Al4Rh2Zr5 [Pbam] was studied in ML-r2SCAN, where its plasma frequency equals 2.53 eV.
Within ML-r2SCAN+U, Ni15O16 [R-3m] is found to have a plasma frequency of 1.48 eV.
Within ML-r2SCAN, from the Fermi surface, Sn2CuMgP4 [I-4] is found to have a mean plasma frequency of 3.00 eV.
Within ML-r2SCAN, Sn2PdSi3 [P6/mmm] is found to have a plasma frequency of 6.11 eV.
Within ML-r2SCAN, La4Zn3Si6Ag [Cm] is found to have a plasma frequency of 2.35 eV.
Al2Co3Nb [P4/mmm] was studied in ML-r2SCAN, where its plasma frequency equals 3.94 eV.
Within ML-r2SCAN, from the Fermi surface, Rh5Lu [F-43m] is found to have a mean plasma frequency of 4.62 eV.
Within ML-r2SCAN, Al2Ir2MgCrZr2 [P-4m2] is found to have a plasma frequency of 2.07 eV.